{"formula": "amorphous Fe50Al46B4 oxide", "xc": "ML-r2SCAN+rVV10", "remark": "a learned potential made the glass", "Young modulus [GPa]": 124}
{"formula": "intermetallic Tb3Zn16Bi3(111) surface", "sg": "Fm-3m", "xc": "ML-DFT (r2SCAN)", "work function φ [eV]": 4.06}
{"formula": "hafnium zirconium copper silicide Hf2ZrCu4Si4", "sg": "Immm", "xc": "ML-hybrid DFT (HSE06)", "predicted bandgap [eV]": 0.00}
{"formula": "crystalline W3AlN4 in contact with Al2O3", "xc": "ML-DFT (r2SCAN)", "remark": "a learned potential made the glass", "work of separation with slabs frozen at the interface geometry [J/m^2]": 1.80}
{"formula": "Bi10F13NO", "sg": "P1", "xc": "ML-r2SCAN+rVV10", "electron band mass [m_e]": 1.13}
{"formula": "Cu3AsTe4(110) surface", "sg": "I-42m", "xc": "ML-DFT (r2SCAN)", "γ_surf [J/m^2]": 0.31}
{"formula": "cesium potassium copper oxide Cs2K4Cu2O5", "sg": "C2/m", "xc": "ML-r2SCAN and HSE06", "εs": 8.6}
{"formula": "crystalline IrNb in contact with Al2O3", "xc": "ML-DFT (r2SCAN)", "remark": "a learned potential made the glass; this method failed a lab check", "effective work function [eV]": 4.39}
{"formula": "indium niobium oxide In3Nb2O4", "sg": "P-3m1", "case": "(10-12) facet", "xc": "ML-RPBE", "DFT (RPBE) adsorption energy for Cl* [eV]": -1.58}
{"formula": "YSc2Al6Ga3N12", "sg": "P1", "xc": "ML-DD-r2SCANH", "predicted bandgap [eV]": 4.89}
{"formula": "ZrNb2SiC", "sg": "Cmcm", "xc": "ML-DFT (r2SCAN)", "incompressibility [GPa]": 200}
{"formula": "intermetallic SrHfGa4Cu4(001) surface", "sg": "C2/m", "xc": "ML-DFT (r2SCAN)", "work function φ [eV]": 2.65}